# Approximate values from a learned model

formula  symmetry  functional  remark  result
HfMgCuSe6  P1  ML-r²SCAN+rVV10  -  predicted E_g 0.00 eV
amorphous Ge50Se36Te14  -  ML-r²SCAN with HSE06's shift  a learned potential made the glass; this method failed a lab check  predicted optical band gap E_g from the Tauc plot 0.63 eV